Surrogate-model predictions

[ML-r2SCAN] SiC [P63mc], interstitial S atoms in charge state -2, 4H: migration barrier = 1.59 eV
[ML-estimated HSE06] C [Fd-3m], interstitial Na next to interstitial Ni: energy gain upon Na_i(+1) + Ni_i(-1) + e⁻ → Na_i–Ni_i(-1) = 2.09 eV
[ML-HSE06] β-Ga2O3 [C2/m], complex of the Be_Ga substitutional defect and N at an interstitial site at nearest-neighbour separation (remark: shallow levels aren't counted): (+3/+2) level measured from the valence band maximum = 0.36 eV
[surrogate HSE06] monoclinic ZrO2, complex of an extra, interstitial Cl atom and a F interstitial (remark: shallow levels aren't counted): transition level above valence band (0/-1) = 2.78 eV